Crystal, Symmetry, Method, Cohesive energy with spin-orbit coupling [eV/atom]
HfNi8, "I4/mmm, tetragonal", ML-r2SCAN, 4.89
CuTa2Te4, "Pm, monoclinic", ML-r2SCAN, 4.20
Nb9V4Sn8Rh2, "C2/m, monoclinic", ML-r2SCAN, 5.04
NaBH28C21O7, Pnma, ML-r²SCAN+rVV10, 4.72
PdGeIrSe6, P-31c, ML-r2SCAN, 3.52
CoNi4Be8, "P2/m, monoclinic", ML-r2SCAN, 4.45
Si5Ca3O, "P6_3/mcm, hexagonal", ML-r2SCAN, 4.55
La3Ni2Au2, "C2/m, monoclinic", ML-r2SCAN, 4.56
Rh4Hg2Zn3H, "I4/mmm, tetragonal", ML-r2SCAN, 3.07
TlInSn3S6, P-3m1, ML-r²SCAN+rVV10, 3.42
BiOF, "P2_1/c, monoclinic", ML-r²SCAN+rVV10, 3.70
K2OsCl4F2, "C2/m, monoclinic", ML-r²SCAN+rVV10, 3.71
RuGeTe, P21, ML-r2SCAN, 4.17
La4Sb2SeN2, "C2/m, monoclinic", ML-r²SCAN+rVV10, 5.42
TiNbRh2, "Fm-3m, cubic", ML-r2SCAN, 5.97
CdSe, "Pmmn, orthorhombic", ML-r²SCAN+rVV10, 2.57
Pd2Pt2Co, "Immm, orthorhombic", ML-r2SCAN, 4.69
NaTl2AsBr6, R-3, ML-r²SCAN+rVV10, 2.47
CsK2Bi2Br9, "P321, trigonal", ML-r²SCAN+rVV10, 2.61
La2Pt2Ge, "Pbam, orthorhombic", ML-r2SCAN, 5.51
Ca4FeAg3, "Pm, monoclinic", ML-r2SCAN, 2.89
Mg3Cu2Sn2S7, "Pm, monoclinic", ML-r2SCAN, 3.71
Hf3Ag2In2, C2/m, ML-r2SCAN, 4.17
PrInTe2, R-3m, ML-r²SCAN+rVV10, 3.91
Bi4Te8As7, "R-3m, rhombohedral", ML-r2SCAN, 2.33
Ac2MgRuO6, P21/c, ML-r2SCAN, 6.05
Y2AgPtO6, "C2/m, monoclinic", ML-r2SCAN, 5.45
BaEu2F8, "C2/m, monoclinic", ML-r2SCAN, 5.27
AcBi2O4F, "P4/mmm, tetragonal", ML-r2SCAN, 4.59
LaO(NO3), "Pmmn, orthorhombic", ML-r2SCAN, 5.14
Y2Pd3Au, "P4/mmm, tetragonal", ML-r2SCAN, 4.84
La5Ni2Si, "I4/mcm, tetragonal", ML-r2SCAN, 4.47